We used a machine-learned model to estimate what the named method would give for every value below; these are not calculations or measurements. Some random noise has been added.

For reference, the ML-predicted r2SCAN work of separation (relaxed, with the impurity staying on whichever surface gives the lower energy) for the Bi(0001)/Mo-ended MoB2(0001) (rhombohedral MoB2 structure) interface after the addition of 1.1e15 F atoms per square centimetre (remark: not checked against measurements) is about 0.1 J/m².
The pair binding strength (energy by which the neutral pair lies below its separate neutral constituents) obtained with ML-predicted HSE06 for the nearest-neighbour configuration of substitutional Ta on the Zn site and an interstitial Ti atom in ZnSe is 2.17 eV.
Next is Ni(111) on Si3N4(0001) (α-silicon nitride structure) with 0.44 ML of Cl trapped beneath the film (remark: this method failed its lab check), where ML-predicted r2SCAN+rVV10 puts the work of separation (relaxed, with the impurity staying on whichever surface gives the lower energy) at 0.4 J/m².
For the Al (fcc)/Ge(111) interface with one Ru atom in an interstitial position (remark: an idealized interface), the segregation energy (minimum dopant energy over interface sites minus its energy within the semiconductor) expected from ML-predicted r2SCAN is -3.5 eV.
The ML-predicted HSE06 prediction for the defect binding energy (pair and separate parts all uncharged, positive means bound) of interstitial Na trapped at a vacancy left by a missing N atom in Si2N2O is 4.4 eV.
Modelling the Co(0001)/Al-ended LiAlO2(101) (γ-LiAlO2 structure) boundary decorated with H at an areal density of 10.8 nm^-2 (remark: this method failed a lab check: a work of adhesion's change between two substrates) with ML-predicted r2SCAN+rVV10, one finds that the relaxed interfacial work of separation is 1.0 J/m².
Here the relaxed work of separation (impurity left on the energetically preferred surface) for VSi-ended A15-type V3Si(001) coated with In(101), with an amount of H equivalent to 0.83 ML at the boundary (remark: this method has passed no lab check, and failed one on pairs that react) is given by ML-predicted r2SCAN+rVV10 as 1.68 J/m².
According to ML-predicted HSE06, the interstitial trapping energy (energy before capture minus energy after, neutral charge states throughout) for the defect in Si made by adding an extra F atom between lattice sites to a single N3V defect equals 3.5 eV.
ML-predicted r2SCAN | substitutional Ga on the Si site where NbPt2 meets Si(110) (remark: an idealized interface) | segregation energy (energy change on moving the dopant from inside the semiconductor to its most stable interface site) | -0.9 eV
